AlNbNi6 (P4/mmm, tetragonal)
functional: ML-DFT-r2SCAN
predicted band gap: 0.00 eV

Sr4AlCuAgGe5 (I-4m2)
functional: ML-DFT-r2SCAN
predicted band gap: 0.00 eV

Cu (110) [Fm-3m] on top of NiO (100) [Fm-3m]
functional: ML-r2SCAN+rVV10 with HSE06 band edges
remark: this method failed a lab check
electron barrier: 2.41 eV

C6H6ClN5 (P21)
functional: ML-r2SCAN+rVV10
hole mass: 7.9 m_e

(10-1) Ac9C12Co2Nd5O12 surface (P2/m, monoclinic)
functional: ML-DFT-r2SCAN
surface energy: 0.94 J/m²

P63/m Nb3Te4(10-10) on Pm-3m PbTiO3(110)
functional: ML-r2SCAN+rVV10
remark: this method failed a lab check
work of separation: 1.41 J/m²

4H-SiC with an a-Nb0.9Ge0.1O2.45 overlayer
functional: ML-r2SCAN with hybrid band edges
remark: a learned potential made the glass; this method failed a lab check
electron barrier: -0.10 eV

Be2N3Sb (Cmc2_1, orthorhombic), Be-on-Sb antisite defect (BeSb)
functional: ML-r2SCAN with HSE06 band edges
remark: further charges may be stable
transition level above valence band (0/-1): 0.87 eV